Estimated by a model fitted to DFT

With ML-predicted r2SCAN+rVV10, we obtain for the Zr(10-11)/Ag(100) interface an interfacial work of separation of 2.85 J/m^2.

Calculations on the ThP(100)/Ti(0001) interface with ML-predicted r2SCAN+rVV10 yield an interfacial work of separation of 2.73 J/m^2.

Calculations on the SmRh(100)/NaRhO2(10-14) interface with ML-predicted r2SCAN+rVV10 (remark: this method failed a lab check: work of separation) yield an interfacial work of separation of 2.98 J/m^2.

With ML-predicted r2SCAN+rVV10, we obtain for the Zr2InN(0001)/CuAl2(110) interface an interfacial work of separation of 3.45 J/m^2.

With ML-predicted r2SCAN+rVV10, we obtain for the V3B2(201)/Li2AgSb(110) interface (remark: this method failed a lab check: work of separation) an interfacial work of separation of 2.13 J/m^2.

With ML-predicted r2SCAN+rVV10, we obtain for an Al(001)/LiCl(110) (rock salt structure) stack (remark: this method failed a lab check: a work of adhesion's change between two substrates) an interfacial work of separation of 0.26 J/m^2.

Calculations on the Nb3Sn(111)/Ga(100) interface with ML-predicted r2SCAN+rVV10 yield an interfacial work of separation of 3.26 J/m^2.

Calculations on the TaN(10-10) [P-6m2]/TiW(100) [bcc (100)] interface with ML-predicted r2SCAN+rVV10 yield an interfacial work of separation of 3.5 J/m^2.

Calculations on the Mo3B2(201)/SrGa4(101) interface with ML-predicted r2SCAN+rVV10 yield an interfacial work of separation of 2.84 J/m^2.

With ML-predicted r2SCAN+rVV10, we obtain for the bcc W(110)/LaCuOSe(101) interface (remark: this method failed a lab check: work of separation) an interfacial work of separation of 1.98 J/m^2.

Calculations on the CoGe2(110)/Re(10-10) interface with ML-predicted r2SCAN+rVV10 yield an interfacial work of separation of 4.27 J/m^2.

With ML-predicted r2SCAN+rVV10, we obtain for a Ba(110)/Ta2B(101) (CuAl2 structure) stack (remark: this method has passed no lab check, and failed one on pairs that react) an interfacial work of separation of 1.93 J/m^2.

Calculations on the TiSi(110)/ZrH2(101) interface with ML-predicted r2SCAN+rVV10 yield an interfacial work of separation of 2.21 J/m^2.

Calculations on P63/mcm Hf5Ge3(10-11) on P63/mcm Zr5Al3C(10-11) with ML-predicted r2SCAN+rVV10 yield an interfacial work of separation of 4.05 J/m^2.

With ML-predicted r2SCAN+rVV10, we obtain for the Zn(0001)/LiCl(100) interface (remark: this method failed a lab check: work of separation) an interfacial work of separation of 0.33 J/m^2.

With ML-predicted r2SCAN+rVV10, we obtain for the ZrS3(001)/Li3NbO4(110) interface an interfacial work of separation of 0.25 J/m^2.

Calculations on the ThNi2(10-10)/Hf5Al3N(10-11) interface with ML-predicted r2SCAN+rVV10 yield an interfacial work of separation of 4.74 J/m^2.

Calculations on the TbHg(100)/SrNb4O6(001) interface with ML-predicted r2SCAN+rVV10 yield an interfacial work of separation of 2.32 J/m^2.

Calculations on the PdCu3(110)/CdCl2(0001) interface with ML-predicted r2SCAN+rVV10 (remark: this method failed a lab check: work of separation) yield an interfacial work of separation of 0.47 J/m^2.

With ML-predicted r2SCAN+rVV10, we obtain for P63/mmc NbSe2(0001) on Cmcm Pd3Te2(110) an interfacial work of separation of 0.69 J/m^2.

Calculations on the Sc5Si3(10-10)/MoB2(10-14) interface with ML-predicted r2SCAN+rVV10 yield an interfacial work of separation of 3.78 J/m^2.

Calculations on the LaRh2(110)/AlGaAs2(112) [zincblende (110)] interface with ML-predicted r2SCAN+rVV10 (remark: this method failed a lab check: work of separation) yield an interfacial work of separation of 2.43 J/m^2.

Calculations on the Ti2AlN(0001)/BiOBr(001) interface with ML-predicted r2SCAN+rVV10 (remark: this method failed a lab check: work of separation) yield an interfacial work of separation of 1.56 J/m^2.

Calculations on a Pb(001)/Ta3N5(011) (pseudobrookite structure) stack with ML-predicted r2SCAN+rVV10 (remark: this method failed its lab check) yield an interfacial work of separation of 0.71 J/m^2.